ML estimates for materials that may not exist (not first-principles results)

Compound  Symmetry  Functional  Unscreened plasma frequency [eV]
Y5Nb3Sn8 intermetallic  R-3m  ML-r2SCAN  2.1
Er2Ni2In intermetallic  Cmmm  ML-r2SCAN  4.6
Sc3Mn8Al intermetallic  P1  ML-r2SCAN  1.3
Y7Si12Ir9Pt4  P-4m2  ML-r2SCAN  3.2
MnFe2Co2Si3 (manganese iron cobalt silicide)  P-31m  ML-r2SCAN  3.5
Ca2YSc6Ga2Cu  R-3m  ML-r2SCAN  1.7
Ba3Sr6Zn  P-3m1  ML-r2SCAN  1.4
ScRu2Ge  P4/mmm  ML-r2SCAN  5.1
Zr2Zn3Ga intermetallic  Fmmm  ML-r2SCAN  3.5
Nb3ScGa intermetallic  P2_1/m  ML-r2SCAN  2.9
LaRh2Al3 intermetallic  Cmcm  ML-r2SCAN  3.7
Nb6Cu3Ir4O2 (niobium copper iridium oxide)  C2/m  ML-r2SCAN  3.0
Ba12Al4PdPt3  Cm  ML-r2SCAN  1.3
Sc2NiPd5 intermetallic  Pbam  ML-r2SCAN  3.8
CrRh5Ag2  I4/mmm  ML-r2SCAN  4.9
Ca3RhPd intermetallic  Cmcm  ML-r2SCAN  3.3